# Predictions of a model fitted to DFT for real and hypothetical materials (not simulated directly)

We ran ML-r2SCAN+rVV10 on Fr<sub>3</sub>Er<sub>3</sub>HgS<sub>7</sub> (#194) and found that its elastic constant C<sub>33</sub> is 84 GPa.
We ran ML-DFT (r2SCAN) on Ti<sub>5</sub>Nb<sub>5</sub>Mo<sub>5</sub>Pd<sub>3</sub>Rh<sub>2</sub> (#156) and found that its elastic constant C<sub>33</sub> is 326 GPa.
We ran ML-DFT (r2SCAN) on Bi<sub>2</sub>ZnO<sub>4</sub> (#9) and found that its elastic constant C<sub>33</sub> is 76 GPa.
We ran ML-DFT (r2SCAN) on LaMgCu<sub>4</sub>Zn<sub>2</sub> (#166) and found that its elastic constant C<sub>33</sub> is 111 GPa.
When MgCo<sub>2</sub>As<sub>2</sub> (#139) is calculated with ML-DFT (r2SCAN), the elastic constant C<sub>33</sub> is 198 GPa.
When NiGaBi<sub>2</sub> (#140) is calculated with ML-r2SCAN+rVV10, the elastic constant C<sub>33</sub> is 100 GPa.
When Ca2Pt4InSi3 (P-4m2) is calculated with ML-DFT (r2SCAN), the elastic constant C<sub>33</sub> is 179 GPa.
When Y₄Sr₂SeSO₁₄ (#14) is calculated with ML-DFT (r2SCAN), the elastic constant C<sub>33</sub> is 173 GPa.
We ran ML-DFT (r2SCAN) on ordered NiTe<sub>0.25</sub>Se<sub>0.5</sub>S<sub>0.25</sub> (#82) and found that its elastic constant C<sub>33</sub> is 101 GPa.
When RbNpVO<sub>6</sub> (#5) is calculated with ML-r2SCAN+U, the elastic constant C<sub>33</sub> is 42 GPa.
We ran ML-DFT (r2SCAN) on MoHf3V8 (P3m1) and found that its elastic constant C<sub>33</sub> is 195 GPa.
We ran ML-DFT (r2SCAN) on MgNbBe (#62) and found that its elastic constant C<sub>33</sub> is 153 GPa.
When MgCuZrZn (#99) is calculated with ML-DFT (r2SCAN), the elastic constant C<sub>33</sub> is 114 GPa.
We ran ML-DFT (r2SCAN) on Mo<sub>4</sub>Co<sub>3</sub>Bi (#6) and found that its elastic constant C<sub>33</sub> is 264 GPa.
When Mn<sub>2</sub>PtGa (#123) is calculated with ML-DFT (r2SCAN), the elastic constant C<sub>33</sub> is 192 GPa.
When Rh₂PtNi₂Co₂Pr (#123) is calculated with ML-DFT (r2SCAN), the elastic constant C<sub>33</sub> is 235 GPa.
We ran ML-DFT (r2SCAN) on Ba<sub>2</sub>InRuWO<sub>9</sub> (#143) and found that its elastic constant C<sub>33</sub> is 111 GPa.
When Y<sub>2</sub>Al<sub>4</sub>Ni<sub>3</sub>Pd (#139) is calculated with ML-DFT (r2SCAN), the elastic constant C<sub>33</sub> is 152 GPa.
When Sc<sub>2</sub>Ir<sub>3</sub>Si (#194) is calculated with ML-DFT (r2SCAN), the elastic constant C<sub>33</sub> is 389 GPa.
We ran ML-DFT (r2SCAN) on CaPtRh<sub>2</sub> (#123) and found that its elastic constant C<sub>33</sub> is 219 GPa.
We ran ML-DFT (r2SCAN) on Hf<sub>4</sub>V<sub>3</sub>Cr<sub>2</sub>Se<sub>12</sub> (#2) and found that its elastic constant C<sub>33</sub> is 115 GPa.
We ran ML-r2SCAN+rVV10 on Sr<sub>2</sub>MgSb<sub>2</sub> (#72) and found that its elastic constant C<sub>33</sub> is 67 GPa.
We ran ML-DFT (r2SCAN) on Sb<sub>5</sub>Co<sub>3</sub> (#139) and found that its elastic constant C<sub>33</sub> is 199 GPa.
We ran ML-DFT (r2SCAN) on MoAu<sub>7</sub> (#139) and found that its elastic constant C<sub>33</sub> is 185 GPa.
When Pr<sub>2</sub>NiMnSi<sub>2</sub> (#187) is calculated with ML-DFT (r2SCAN), the elastic constant C<sub>33</sub> is 119 GPa.
When YZnMn<sub>2</sub>B (#123) is calculated with ML-DFT (r2SCAN), the elastic constant C<sub>33</sub> is 200 GPa.
When SrV<sub>4</sub>CuMo<sub>3</sub>Ir<sub>2</sub> (#123) is calculated with ML-DFT (r2SCAN), the elastic constant C<sub>33</sub> is 207 GPa.
When Tl2NiF8 (P21/c) is calculated with ML-r2SCAN+U, the elastic constant C<sub>33</sub> is 113 GPa.
When Hf<sub>3</sub>TiCr<sub>2</sub>O<sub>11</sub> (#5) is calculated with ML-r2SCAN+U, the elastic constant C<sub>33</sub> is 350 GPa.
When SrBiCdFeO<sub>6</sub> (#7) is calculated with ML-r2SCAN+U, the elastic constant C<sub>33</sub> is 239 GPa.
When Si<sub>3</sub>Sb(PO<sub>4</sub>)<sub>6</sub> (#146) is calculated with ML-r2SCAN+U, the elastic constant C<sub>33</sub> is 123 GPa.
When La10Ga7Co4Si11 (C2/m) is calculated with ML-DFT (r2SCAN), the elastic constant C<sub>33</sub> is 154 GPa.